A fitted model's guesses for possibly hypothetical materials:

We ran ML-r2SCAN+rVV10 and r2SCAN on AlSiSe (R3̄m) and found that its band center of the strongest IR absorption is 330 cm⁻¹.
When SiHg₅Ge₂Te₅Se₄ (P1̄) is calculated with ML-r2SCAN+rVV10 and r2SCAN, the band center of the strongest IR absorption is 373 cm⁻¹.
When Mg₄SeSO₉ (C2/c) is calculated with ML-r2SCAN+U and HSE06, the band center of the strongest IR absorption is 856 cm⁻¹.
We ran ML-r2SCAN+rVV10 and r2SCAN on K₆Cu₁₂GeP₂S₁₅ (C2/m) and found that its band center of the strongest IR absorption is 490 cm⁻¹.
We ran ML-r²SCAN on SrTi₄(PO₄)₆ (P2₁/c) and found that its band center of the strongest IR absorption is 993 cm⁻¹.
When InGaSb2 (I-42d) is calculated with ML-r2SCAN+rVV10 and r2SCAN, the band center of the strongest IR absorption is 202 cm⁻¹.
We ran ML-r²SCAN on ordered Sb₂Te₁.₅Se₁.₅ (R3m) and found that its band center of the strongest IR absorption is 55.0 cm⁻¹.
We ran ML-r²SCAN on Dy₃Be₂Zn₈H₃O₁₆ (P1̄) and found that its band center of the strongest IR absorption is 802 cm⁻¹.
When ordered Ba₀.₅Ca₀.₅SeS₃ (Ccce) is calculated with ML-r²SCAN, the band center of the strongest IR absorption is 262 cm⁻¹.
When LaMn5FeGeO13 (Pm) is calculated with ML-r2SCAN+U and HSE06, the band center of the strongest IR absorption is 502 cm⁻¹.
We ran ML-r2SCAN+rVV10 and r2SCAN on TlSrCl₃ (Cmcm) and found that its band center of the strongest IR absorption is 163 cm⁻¹.
When SrCr₂O₄ (Pnma) is calculated with ML-r2SCAN+U and HSE06, the band center of the strongest IR absorption is 450 cm⁻¹.
When Se₄I₂O₁₅ (P1) is calculated with ML-r2SCAN+rVV10 and r2SCAN, the band center of the strongest IR absorption is 707 cm⁻¹.
When PbV(PO₄)₂ (C2/m) is calculated with ML-r2SCAN+U and HSE06, the band center of the strongest IR absorption is 950 cm⁻¹.
We ran ML-r2SCAN and HSE06 on Zn2CuO2H2 (I4/mmm) and found that its band center of the strongest IR absorption is 1200 cm⁻¹.
When TbAu₃In₄O₁₂ (Im3̄) is calculated with ML-r²SCAN, the band center of the strongest IR absorption is 521 cm⁻¹.
We ran ML-r²SCAN on EuAsC₂NO₂ (R3) and found that its band center of the strongest IR absorption is 2025 cm⁻¹.
We ran ML-r²SCAN on Ca₃Hf₂O₇ (Cmcm) and found that its band center of the strongest IR absorption is 289 cm⁻¹.
We ran ML-r2SCAN+rVV10 and r2SCAN on SmBi3S6 (P21/m) and found that its band center of the strongest IR absorption is 144 cm⁻¹.
When dysprosium tungstate (R3̄c) is calculated with ML-r²SCAN, the band center of the strongest IR absorption is 853 cm⁻¹.
When La₂AgCuS₂Se₂ (P4̄m2) is calculated with ML-r²SCAN, the band center of the strongest IR absorption is 166 cm⁻¹.
We ran ML-r²SCAN on RbTcO₃Se (P2₁/c) and found that its band center of the strongest IR absorption is 851 cm⁻¹.
We ran ML-r2SCAN+rVV10 and r2SCAN on Sr₄CuAg₃Bi₄Te₄S₈ (Cmcm) and found that its band center of the strongest IR absorption is 136 cm⁻¹.
We ran ML-r²SCAN on KCaSiO₃(OH) (P2₁) and found that its band center of the strongest IR absorption is 2697 cm⁻¹.
When Lu2HgO4 (Fd-3m) is calculated with ML-r²SCAN, the band center of the strongest IR absorption is 268 cm⁻¹.
We ran ML-r²SCAN on LiAgWO₄ (Pnma) and found that its band center of the strongest IR absorption is 789 cm⁻¹.
We ran ML-r²SCAN on ordered Ba₀.₅Sr₀.₅UO₄ (C2) and found that its band center of the strongest IR absorption is 429 cm⁻¹.
We ran ML-r2SCAN+U and HSE06 on Ni₃MnSn₂O₉ (P1̄) and found that its band center of the strongest IR absorption is 478 cm⁻¹.
We ran ML-r2SCAN+rVV10 and PBEsol+U on MnN₂S₂ (P1̄) and found that its band center of the strongest IR absorption is 354 cm⁻¹.
When Pb₃O₂(SeO₄) (P2₁/m) is calculated with ML-r2SCAN+rVV10 and r2SCAN, the band center of the strongest IR absorption is 736 cm⁻¹.
When K₃AsO₄ (P6₃/m) is calculated with ML-r²SCAN, the band center of the strongest IR absorption is 790 cm⁻¹.
We ran ML-r²SCAN on AcNpN₃ (R3̄c) and found that its band center of the strongest IR absorption is 395 cm⁻¹.